the a-ZrO2–crystalline TaPdC2 interface was studied in ML-r2SCAN (remark: a learned potential made the glass), where its unrelaxed work of separation equals 1.7 J/m².
Within ML-r2SCAN, the a-HfO2–TaPt interface (remark: a learned potential made the glass) is found to have a unrelaxed work of separation of 3.1 J/m².
Fe3Mo on amorphous Al2O3 was studied in ML-r2SCAN (remark: a learned potential made the glass), where its unrelaxed work of separation equals 2.1 J/m².
Sb3Cu on amorphous Al2O3 was studied in ML-r2SCAN (remark: a learned potential made the glass), where its unrelaxed work of separation equals 0.3 J/m².
Within ML-r2SCAN, largely disordered BeTi on amorphous HfSiO4 with 2 O/nm² between them (remark: a learned potential made the glass) is found to have a unrelaxed work of separation of 3.0 J/m².
Within ML-r2SCAN, the a-Al2O3–crystalline HfMoC2 interface (remark: a learned potential made the glass) is found to have a unrelaxed work of separation of 1.4 J/m².
the a-Al2O3–Hf3Rh interface was studied in ML-r2SCAN (remark: a learned potential made the glass), where its unrelaxed work of separation equals 3.6 J/m².
the a-ZrO2–largely disordered IrMg interface was studied in ML-r2SCAN (remark: a learned potential made the glass), where its unrelaxed work of separation equals 3.9 J/m².
the a-Al2O3–largely disordered Ta3Sr interface, interfacial oxygen 2 nm⁻² was studied in ML-r2SCAN (remark: a learned potential made the glass), where its unrelaxed work of separation equals 3.4 J/m².
Within ML-r2SCAN, Mo3Ta on amorphous HfO2 with 2 O/nm² between them (remark: a learned potential made the glass) is found to have a unrelaxed work of separation of 3.1 J/m².
Within ML-r2SCAN, the a-ZrO2–largely disordered Pt3Y interface, interfacial oxygen 4.5 nm⁻² (remark: a learned potential made the glass) is found to have a unrelaxed work of separation of 3.8 J/m².
the a-Al2O3–crystalline Pd interface, interfacial oxygen 2 nm⁻² was studied in ML-r2SCAN (remark: a learned potential made the glass), where its unrelaxed work of separation equals 1.4 J/m².
Within ML-r2SCAN, Ir3Bi on amorphous ZrO2 (remark: a learned potential made the glass) is found to have a unrelaxed work of separation of 0.3 J/m².
CdNi on amorphous Al2O3 was studied in ML-r2SCAN (remark: a learned potential made the glass), where its unrelaxed work of separation equals 0.6 J/m².
Within ML-r2SCAN, the a-Al2O3–crystalline Ti3MoC4 interface (remark: a learned potential made the glass) is found to have a unrelaxed work of separation of 1.0 J/m².
Within ML-r2SCAN, crystalline RhW on amorphous ZrO2 (remark: a learned potential made the glass) is found to have a unrelaxed work of separation of 2.9 J/m².
Within ML-r2SCAN, the a-Al2O3–Ga3Ta interface (remark: a learned potential made the glass) is found to have a unrelaxed work of separation of 0.7 J/m².
Within ML-r2SCAN, the a-Al2O3–Bi3Sc interface (remark: a learned potential made the glass) is found to have a unrelaxed work of separation of 1.0 J/m².
Within ML-r2SCAN, Tl3Hf on amorphous Al2O3 with 4.5 O/nm² between them (remark: a learned potential made the glass) is found to have a unrelaxed work of separation of 2.4 J/m².
the a-Al2O3–Os3Mg interface, interfacial oxygen 2 nm⁻² was studied in ML-r2SCAN (remark: a learned potential made the glass), where its unrelaxed work of separation equals 2.5 J/m².
the a-SiO2–Re3Sb interface was studied in ML-r2SCAN (remark: a learned potential made the glass), where its unrelaxed work of separation equals 0.1 J/m².
Within ML-r2SCAN, Au3Mg on amorphous SiO2 (remark: a learned potential made the glass) is found to have a unrelaxed work of separation of 0.8 J/m².
Within ML-r2SCAN, the a-HfSiO4–Zr3W interface (remark: a learned potential made the glass) is found to have a unrelaxed work of separation of 2.7 J/m².
the a-Al2O3–TiSb interface was studied in ML-r2SCAN (remark: a learned potential made the glass), where its unrelaxed work of separation equals 0.8 J/m².
the a-HfO2–Bi3Pt interface was studied in ML-r2SCAN (remark: a learned potential made the glass), where its unrelaxed work of separation equals 0.2 J/m².
the a-ZrO2–crystalline ZrC interface was studied in ML-r2SCAN (remark: a learned potential made the glass), where its unrelaxed work of separation equals 2.1 J/m².
Within ML-r2SCAN, the a-ZrO2–RePt interface (remark: a learned potential made the glass) is found to have a unrelaxed work of separation of 2.1 J/m².
the a-HfO2–RuOs interface was studied in ML-r2SCAN (remark: a learned potential made the glass), where its unrelaxed work of separation equals 2.2 J/m².
Within ML-r2SCAN, the a-SiO2–Pd3Cu interface (remark: a learned potential made the glass) is found to have a unrelaxed work of separation of 0.5 J/m².
Within ML-r2SCAN, the a-ZrO2–crystalline Hf3WC4 interface, interfacial oxygen 2 nm⁻² (remark: a learned potential made the glass) is found to have a unrelaxed work of separation of 4.2 J/m².
Within ML-r2SCAN, Ba3Ti on amorphous Al2O3 with 7 O/nm² between them (remark: a learned potential made the glass) is found to have a unrelaxed work of separation of 2.3 J/m².
Within ML-r2SCAN, the a-Al2O3–Nb3Zn interface (remark: a learned potential made the glass) is found to have a unrelaxed work of separation of 1.7 J/m².